# A fitted model's guesses for possibly hypothetical materials (not simulated directly)

Hf2Sc3Nb3Ni6 (Cm) | ML-DFT-r2SCAN | plasma frequency 2.32 eV
Pd5Ag2Bi2 (C2/m) | ML-DFT-r2SCAN | plasma frequency 4.40 eV
BaGa2Pd3 (P6/mmm, No. 191) | ML-DFT-r2SCAN | plasma frequency 4.76 eV
Ag2RhZn5 (Pbam, No. 55) | ML-DFT-r2SCAN | plasma frequency 5.70 eV
As6MoSn3 (Cmmm, No. 65) | ML-r2SCAN+rVV10 | plasma frequency 3.06 eV
N10Ti2Zr7 (Fm-3c, No. 226) | ML-r2SCAN, from the Fermi surface | mean plasma frequency 5.46 eV
Mg8InSi2 (C2/m) | ML-DFT-r2SCAN | plasma frequency 4.75 eV
ScNi6Au2 (P42/mnm) | ML-DFT-r2SCAN | plasma frequency 3.53 eV
AlMg2 (Fddd, No. 70) | ML-DFT-r2SCAN | plasma frequency 7.10 eV
Ga4GdNiTe2 (R-3m, No. 166) | ML-DFT-r2SCAN | plasma frequency 3.19 eV
Cu5Pt6 (P1, No. 1) | ML-DFT-r2SCAN | plasma frequency 3.17 eV
La3NaGa3Sn2 (P-62m) | ML-DFT-r2SCAN | plasma frequency 2.48 eV
Al6GaFe5Ir5 (Pmm2) | ML-DFT-r2SCAN | plasma frequency 3.09 eV
AsCaZr (P-62m, No. 189) | ML-DFT-r2SCAN | plasma frequency 2.06 eV
CrNi4Zn3 (P-6m2, No. 187) | ML-DFT-r2SCAN | plasma frequency 3.27 eV
GePdSc (P-62m, No. 189) | ML-r2SCAN+rVV10 | plasma frequency 3.61 eV